Rough figures, taken from calculations and perturbed at random

crystal	space group	system	theory	charge-state transition level (+3/+2) under the CBM [eV]
3C-SiC	F-43m	N on C's site next to a vacancy of C	approximate HSE06	0.89